{"formula": "ZnMn2Te4", "sg": "Fd-3m", "xc": "ML-r2SCAN+rVV10", "remark": "without LO-TO splitting", "highest phonon wavenumber at q = 0 (without LO–TO splitting) [cm⁻¹]": 214}
{"formula": "Cs2ErGaBr6", "sg": "P21/c", "xc": "ML-r²SCAN", "remark": "without LO-TO splitting", "highest phonon wavenumber at q = 0 (without LO–TO splitting) [cm⁻¹]": 195}
{"formula": "IrNi2Sm3Cs2O11", "sg": "Cc, No. 9", "xc": "ML-r²SCAN", "remark": "without LO-TO splitting", "highest phonon wavenumber at q = 0 (without LO–TO splitting) [cm⁻¹]": 686}
{"formula": "Rb2Ti3Si2Sb4O17", "sg": "Pc", "xc": "ML-r²SCAN", "remark": "without LO-TO splitting", "highest phonon wavenumber at q = 0 (without LO–TO splitting) [cm⁻¹]": 1027}
{"formula": "KDyCu2Ni4O8", "sg": "P-1", "xc": "ML-r2SCAN+U", "remark": "without LO-TO splitting", "highest phonon wavenumber at q = 0 (without LO–TO splitting) [cm⁻¹]": 607}
{"formula": "Cu3In2AlGd3S11", "sg": "P1, No. 1", "xc": "ML-r²SCAN", "remark": "without LO-TO splitting", "highest phonon wavenumber at q = 0 (without LO–TO splitting) [cm⁻¹]": 427}
{"formula": "ZnCd2Fe3F24", "sg": "P42/mnm", "xc": "ML-r2SCAN+U", "remark": "without LO-TO splitting", "highest phonon wavenumber at q = 0 (without LO–TO splitting) [cm⁻¹]": 755}
{"formula": "NiAs2O6", "sg": "P42/mnm, No. 136", "xc": "ML-r2SCAN+U", "remark": "without LO-TO splitting", "highest phonon wavenumber at q = 0 (without LO–TO splitting) [cm⁻¹]": 851}
{"formula": "HfInAsO6", "sg": "P-31c, No. 163", "xc": "ML-r²SCAN", "remark": "without LO-TO splitting", "highest phonon wavenumber at q = 0 (without LO–TO splitting) [cm⁻¹]": 737}
{"formula": "Te2S3", "sg": "P3221, No. 154", "xc": "ML-r²SCAN", "remark": "without LO-TO splitting", "highest phonon wavenumber at q = 0 (without LO–TO splitting) [cm⁻¹]": 366}
{"formula": "AlGaZnTe3Se", "sg": "P1, No. 1", "xc": "ML-r2SCAN+rVV10", "remark": "without LO-TO splitting", "highest phonon wavenumber at q = 0 (without LO–TO splitting) [cm⁻¹]": 332}
{"formula": "Li2SiSnS3O", "sg": "Cm, No. 8", "xc": "ML-r2SCANh", "remark": "without LO-TO splitting", "highest phonon wavenumber at q = 0 (without LO–TO splitting) [cm⁻¹]": 861}
{"formula": "CoCuP2S6", "sg": "P21/c, No. 14", "xc": "ML-r2SCAN+rVV10", "remark": "without LO-TO splitting", "highest phonon wavenumber at q = 0 (without LO–TO splitting) [cm⁻¹]": 610}
{"formula": "H12C10Cl2O5", "sg": "R32, No. 155", "xc": "ML-r2SCAN+U", "remark": "without LO-TO splitting", "highest phonon wavenumber at q = 0 (without LO–TO splitting) [cm⁻¹]": 3246}
{"formula": "Mo2GdO6N", "sg": "Pa-3, No. 205", "xc": "ML-r²SCAN", "remark": "without LO-TO splitting", "highest phonon wavenumber at q = 0 (without LO–TO splitting) [cm⁻¹]": 1085}
{"formula": "Pr2MgNiO6", "sg": "P21/c", "xc": "ML-r²SCAN", "remark": "without LO-TO splitting", "highest phonon wavenumber at q = 0 (without LO–TO splitting) [cm⁻¹]": 675}
{"formula": "lutetium plutonium oxide Lu6PuO11", "sg": "Cmc21, No. 36", "xc": "ML-PBE0", "remark": "without LO-TO splitting", "highest phonon wavenumber at q = 0 (without LO–TO splitting) [cm⁻¹]": 661}
{"formula": "Bi2HgGa5Al3S16", "sg": "P3, No. 143", "xc": "ML-r2SCAN+rVV10", "remark": "without LO-TO splitting", "highest phonon wavenumber at q = 0 (without LO–TO splitting) [cm⁻¹]": 488}
{"formula": "barium ruthenium iridium oxide BaRuIrO6", "sg": "R-3c, No. 167", "xc": "ML-r²SCAN", "remark": "without LO-TO splitting", "highest phonon wavenumber at q = 0 (without LO–TO splitting) [cm⁻¹]": 689}
{"formula": "magnesium beryllium zinc telluride Mg2BeZn3Te6", "sg": "C2221, No. 20", "xc": "ML-r2SCAN+rVV10", "remark": "without LO-TO splitting", "highest phonon wavenumber at q = 0 (without LO–TO splitting) [cm⁻¹]": 409}
{"formula": "aluminum titanium sulfide Al2TiS5", "sg": "C2/c, No. 15", "xc": "ML-r²SCAN", "remark": "without LO-TO splitting", "highest phonon wavenumber at q = 0 (without LO–TO splitting) [cm⁻¹]": 435}
{"formula": "In3Te4Br", "sg": "C2, No. 5", "xc": "ML-r2SCAN+rVV10", "remark": "without LO-TO splitting", "highest phonon wavenumber at q = 0 (without LO–TO splitting) [cm⁻¹]": 195}
{"formula": "In4GeAs2Te", "sg": "I-42m, No. 121", "xc": "ML-r2SCAN+rVV10", "remark": "without LO-TO splitting", "highest phonon wavenumber at q = 0 (without LO–TO splitting) [cm⁻¹]": 247}
{"formula": "Ti3Sc4C6", "sg": "R-3m", "xc": "ML-r²SCAN", "remark": "without LO-TO splitting", "highest phonon wavenumber at q = 0 (without LO–TO splitting) [cm⁻¹]": 709}